(CO2)2(SO3) (C2)
functional: ML-HSE06 hybrid DFT
estimated VBM–CBM gap: 6.13 eV

F3Na (R3m)
functional: ML-QSGW
estimated VBM–CBM gap: 9.07 eV